Surrogate-model predictions

{"formula": "SiGe, ordered as zinc blende (the real alloy is random)", "case": "H_i defect in the first coordination shell of one Br atom in place of a host Si atom", "xc": "ML-predicted HSE06", "remark": "shallow levels aren't counted", "+2/0 thermodynamic level (from VBM) [eV]": 0.55}
{"formula": "SnO", "sg": "P4/nmm", "case": "S on O moving with a neighbouring V_O [+2], tetragonal", "xc": "estimated HSE06", "migration barrier [eV]": 1.48}
{"formula": "HfO2", "sg": "Pca21", "case": "Cd occupying one Hf site and W on the Hf sublattice side by side", "xc": "ML-predicted HSE06", "Fermi-level-dependent binding energy at the host's own trapped hole's level [eV]": 0.09}
{"formula": "wurtzite AlN", "case": "As_N-Ca_Al pair", "xc": "ML-estimated HSE06", "remark": "shallow levels aren't counted", "transition level above valence band (+1/0) [eV]": 1.6}
{"formula": "diamond-cubic Ge", "sg": "Fd-3m", "case": "Bi on Ge's site next to interstitial Cu", "xc": "surrogate HSE06", "binding energy for Bi_Ge(+1) + Cu_i(+1) → Bi_Ge–Cu_i(+2) [eV]": -0.32}
{"formula": "cubic GaP", "case": "Cl on the P sublattice adjacent to the Be-on-Ga substitution", "xc": "estimated HSE06", "association energy for Be_Ga(-1) + Cl_P(0) → Be_Ga–Cl_P(-1) [eV]": 0.55}
{"formula": "bixbyite In2O3", "case": "Cu_In substitution paired with Ga in place of one In atom", "xc": "ML-predicted HSE06", "binding energy of the neutral pair [eV]": 0.11}
{"formula": "wurtzite ZnO", "sg": "P63mc", "case": "Mn_i defect in the first coordination shell of the S_O substitutional defect", "xc": "ML-predicted HSE06", "remark": "shallow levels aren't counted", "transition level for +3/+2 relative to the VBM [eV]": 0.64}
{"formula": "In0.5Ga0.5As, with In and Ga in alternate (001) planes (the real alloy is mostly random)", "case": "phosphorus atom occupying a gallium site paired with tin in place of one indium atom", "xc": "ML-estimated HSE06", "complex binding energy, P_Ga(+2) + Sn_In(+1) → P_Ga–Sn_In(+3) [eV]": -0.56}
{"formula": "α-GaN", "case": "complex of a Cd_Ga substitution and a Ni_i interstitial", "xc": "ML-estimated HSE06", "energy gain upon Cd_Ga(-1) + Ni_i(+2) → Cd_Ga–Ni_i(+1) [eV]": 1.38}
{"formula": "hexagonal La2O3", "case": "C occupying one La site next to a single Ca atom replacing La", "xc": "ML-estimated HSE06", "binding energy when E_F lies at mid-gap [eV]": 0.42}
{"formula": "diamond", "case": "Ge on C's site next to a vacancy of C", "xc": "estimated HSE06", "pair binding energy at total charge +1 [eV]": 5.86}
{"formula": "BN", "sg": "F-43m", "case": "Ca in place of one B atom next to a N vacancy", "xc": "ML-predicted HSE06", "remark": "shallow levels aren't counted", "energy of the +1/0 transition above the valence band top [eV]": 1.67}
{"formula": "2H-WSe2", "sg": "P63/mmc", "case": "complex of Re substituting for W and Hf on the W sublattice at nearest-neighbour separation", "xc": "ML-HSE06", "binding energy when E_F lies at mid-gap [eV]": 0.87}
{"formula": "cuprite (Cu2O)", "case": "first-neighbour pair formed by Sn occupying one Cu site and Be substituting for Cu", "xc": "estimated HSE06", "charge-conserving binding energy for Be_Cu(0) + Sn_Cu(0) → Be_Cu–Sn_Cu(0) [eV]": 0.7}
{"formula": "rhombohedral LaAlO3", "sg": "R-3c", "case": "nearest-neighbor pair of Y in place of one Al atom and substitutional Cl on the O sublattice", "xc": "ML-predicted HSE06", "remark": "shallow levels aren't counted", "thermodynamic +2/+1 level above the valence band [eV]": 0.23}